# Neural-network predictions

With ML-r2SCAN meta-GGA, we obtain for BaRh2Zn [Cm, monoclinic] a compression modulus of 70 GPa.
Calculations on CaFe2SiP [I4mm, tetragonal] with ML-r2SCAN meta-GGA yield a plasma energy ħω_p of 2.7 eV.
With ML-r²SCAN with hybrid band edges, we obtain for a-Ti0.7Ge0.3O1.71N0.19 in contact with 4H-SiC (remark: a learned potential made the glass; this method failed a lab check) a conduction-edge offset (barrier for electrons) of -0.1 eV.
With ML-r2SCAN meta-GGA, we obtain for Re and Y on each other's sites in YReFe [Imma] (charge: 0) a formation energy of a close antisite pair of 3.2 eV.
Calculations on a-(HfO2)0.519(SnO2)0.376(Ga2O3)0.105 with ML-r2SCAN meta-GGA (remark: a learned potential made the glass) yield an εs of 16.
With ML-r2SCAN meta-GGA, we obtain for YGeS3 [P21/c, monoclinic] (remark: without LO-TO splitting) a top zone-centre optical mode of 426 cm^-1.
Calculations on the β-Ga1.75Al0.25O3–β-Al1.25In0.25Ga0.5O3 heterointerface grown on β-Al0.75In0.5Ga0.75O3(010) with an ML model of a dielectric-dependent hybrid+SOC (remark: this method failed a lab check) yield a CBO (β-Al1.25In0.25Ga0.5O3 relative to β-Al0.25Ga1.75O3) of 0.5 eV.
With ML-r2SCAN meta-GGA, we obtain for Y3Au4Sb2Si2 [Immm] a predicted VBM–CBM gap of 0.0 eV.
Calculations on Zr8Pd3Cu [P4/mmm, tetragonal] with ML-DFT (PBEsol) yield a compression modulus of 130 GPa.
Calculations on Zr3FeAs3Zn2 [P-62m, hexagonal] with ML-r2SCAN meta-GGA yield a plasma energy ħω_p of 1.8 eV.
With ML-r²SCAN+rVV10, we obtain for single-layer α-In2Se3 (octahedral In down) contacted by NbC(100) an unrelaxed separation energy per unit area of 0.9 J/m².
Calculations on the (10-11) surface of Ta3C2As [P63/mmc] with ML-r2SCAN meta-GGA yield a surface energy per unit area of 2.0 J/m².
With ML-HSE06 hybrid DFT, we obtain for the (01-12) facet of ScAlSe3 [R3m, rhombohedral] (from the bulk band edges) an ionization energy of 6.1 eV.
With ML-r2SCAN meta-GGA, we obtain for a neutral chlorine vacancy (V(Cl)) in Ac3NbO6Cl3 [P21/m, monoclinic] (μ_Cl at the Cl-rich limit) a formation energy E_f of 3.4 eV.
Calculations on the P-4m2 InGaAs2(100) [zincblende (110)]/I-42m Cu2HgSiTe4(110) heterojunction with ML-r²SCAN+rVV10 with HSE06 band edges yield a VBO (InGaAs2 relative to Cu2HgSiTe4) of 0.0 eV.
Calculations on a crystalline Ti3Re/a-Al2O3 stack, interfacial oxygen 4.5 nm⁻² with ML-r2SCAN meta-GGA (remark: a learned potential made the glass) yield an unrelaxed interfacial separation energy per unit area of 3.1 J/m².
Calculations on a Fd-3m TiW(100) [bcc (100)]/Fm-3m KBr(100) stack with ML-r²SCAN+rVV10 with HSE06 band edges (remark: this method failed a lab check) yield a φBn of 0.7 eV.
Calculations on a lithium substitutional on zinc (Li(Zn)) in ZnMo2O7 [P21, monoclinic] with ML-r²SCAN with HSE06 band edges (remark: further charges may be stable) yield a transition level ε(0/-) measured from the VBM of 1.4 eV.
Calculations on the Zn0.125Mg0.875S0.6875Te0.3125–Cd0.25Mg0.75S0.75Se0.25 heterointerface grown on Zn0.52Cd0.48Se(001) with ML-HSE06+SOC (remark: this method failed a lab check) yield a VBO (Zn0.125Mg0.875S0.6875Te0.3125 relative to Cd0.25Mg0.75S0.75Se0.25) of 0.9 eV.
With ML-r2SCAN meta-GGA, we obtain for V16GaSi14As17 [Cmm2, orthorhombic] an elastic shear modulus of 118 GPa.
With ML-HSE06 hybrid DFT, we obtain for the (010) surface of AgZnInSe3 [Cm] (from the bulk band edges) an ionization energy of 5.7 eV.
Calculations on ordered Sr0.75Ca0.25O [Pm-3m, cubic] with ML-HSE06 with spin-orbit coupling where it matters, over all directions yield a CBM effective mass of 0.5 mₑ.
Calculations on amorphous Ge65Sb16Se19 with ML-r²SCAN with HSE06's shift (remark: a learned potential made the glass; this method failed a lab check) yield a predicted E_Tauc of 0.3 eV.
Calculations on the (10-10) facet of Au7Sn2 [R-3m, rhombohedral] with ML-r2SCAN meta-GGA yield a surface energy per unit area of 0.6 J/m².
With ML-r2SCAN meta-GGA, we obtain for the (110) facet of ScBaN2 [P4/mmm, tetragonal] an Ead of H using r²SCAN of -1.6 eV.
With ML-r2SCAN meta-GGA, we obtain for a neutral F vacancy in Ca3HgF8 [Pm-3m] (F-rich) a formation energy E_f of 4.4 eV.
Calculations on LaNiRhSnAs [P4/nmm] with ML-r2SCAN meta-GGA yield a compression modulus of 123 GPa.
Calculations on P63/mmc V2AlC(0001) on I4/mmm Ba4As2O(001) with ML-r²SCAN+rVV10 with HSE06 band edges (remark: this method failed a lab check) yield a φBn of -0.1 eV.
Calculations on Ba2YTaO6 [I4/m] with ML-HSE06 hybrid DFT yield a high-frequency dielectric constant of 4.0.
With ML-r²SCAN+rVV10, we obtain for TlCuPSe3 [P21/c, monoclinic] an effective mass of a hole (m*h) of 2.1 mₑ.
With ML-r2SCAN meta-GGA, we obtain for sodium cadmium orthophosphate (NaCdPO4) [Pna21, orthorhombic] an effective mass of a hole (m*h) of 5 mₑ.
With ML-r2SCAN meta-GGA, we obtain for a neutral germanium vacancy (V(Ge)) in Zr2Cr4Ge5 [Ibam, orthorhombic] (μ_Ge at the Ge-rich limit) a formation energy E_f of 1.4 eV.